Machine-learning estimates, not calculations

{"compound": "diamond cubic Si", "space_group": "Fd-3m", "system": "vacancy of Si next to interstitial C", "method": "ML-predicted hybrid DFT (HSE06)", "remark": "shallow levels aren't counted", "transition level below conduction band (0/-1) [eV]": 0.21}
{"compound": "O4SiZr", "space_group": "I41/amd, No. 141", "system": "V_Zr-La_Si", "method": "estimated hybrid DFT (HSE06)", "remark": "shallow levels aren't counted", "transition level below conduction band (-2/-3) [eV]": 4.17}
{"compound": "wurtzite AlN", "space_group": "P63mc", "system": "Be on Al's site next to interstitial Al", "method": "ML-hybrid DFT (HSE06)", "remark": "shallow levels aren't counted", "transition level below conduction band (+2/0) [eV]": 1.14}
{"compound": "4H-CSi", "system": "C_i-Br_Si", "method": "estimated hybrid DFT (HSE06)", "remark": "shallow levels aren't counted", "transition level below conduction band (+2/+1) [eV]": 2.94}
{"compound": "monoclinic O2Zr", "space_group": "P21/c, No. 14", "system": "W_Zr-Mn_Zr", "method": "estimated hybrid DFT (HSE06)", "remark": "shallow levels aren't counted", "transition level below conduction band (+3/+2) [eV]": 4.46}
{"compound": "monoclinic HfO2", "space_group": "P21/c, No. 14", "system": "Mg_Hf-Lu_Hf", "method": "surrogate hybrid DFT (HSE06)", "remark": "shallow levels aren't counted", "transition level below conduction band (+1/0) [eV]": 5.18}
{"compound": "anatase (O2Ti)", "system": "Li_i-N_O", "method": "ML-estimated hybrid DFT (HSE06)", "remark": "shallow levels aren't counted", "transition level below conduction band (+6/0) [eV]": 1.59}
{"compound": "2H-WSe2", "space_group": "P63/mmc", "system": "Ge on W's site next to interstitial H", "method": "ML-estimated hybrid DFT (HSE06)", "remark": "shallow levels aren't counted", "transition level below conduction band (0/-1) [eV]": 1.26}
{"compound": "rutile O2Sn", "space_group": "P42/mnm, No. 136", "system": "H_i-W_Sn", "method": "estimated hybrid DFT (HSE06)", "remark": "shallow levels aren't counted", "transition level below conduction band (+2/+1) [eV]": 0.58}
{"compound": "beta-Si3N4", "space_group": "P63/m", "system": "Ti on Si's site next to interstitial K", "method": "ML-estimated hybrid DFT (HSE06)", "remark": "shallow levels aren't counted", "transition level below conduction band (0/-1) [eV]": 1.37}
{"compound": "h-BN", "space_group": "P63/mmc, No. 194", "system": "Ni_i-Si_B", "method": "surrogate hybrid DFT (HSE06)", "remark": "shallow levels aren't counted", "transition level below conduction band (+1/0) [eV]": 2.34}
{"compound": "bixbyite In2O3", "space_group": "Ia-3, No. 206", "system": "Li_i-S_O", "method": "ML-predicted hybrid DFT (HSE06)", "remark": "shallow levels aren't counted", "transition level below conduction band (+3/+1) [eV]": 1.34}
{"compound": "hexagonal GeO2", "system": "W_Ge-Ge_O", "method": "surrogate hybrid DFT (HSE06)", "remark": "shallow levels aren't counted", "transition level below conduction band (+1/0) [eV]": 2.31}
{"compound": "zinc blende Si0.5Ge0.5", "space_group": "F-43m, No. 216", "system": "V_Si-Na_Si, an ordered alloy", "method": "estimated hybrid DFT (HSE06)", "remark": "shallow levels aren't counted", "transition level below conduction band (-2/-3) [eV]": 0.05}
{"compound": "aluminum arsenide (AlAs)", "system": "Ta_Al-Ge_Al", "method": "ML-hybrid DFT (HSE06)", "remark": "shallow levels aren't counted", "transition level below conduction band (+3/+2) [eV]": 1.52}
{"compound": "indium gallium zinc oxide (InGaZnO4)", "space_group": "P2/m, No. 10", "system": "Ba_In-Ag_Zn, an ordered alloy", "method": "ML-estimated hybrid DFT (HSE06)", "remark": "shallow levels aren't counted", "transition level below conduction band (+2/+1) [eV]": 2.93}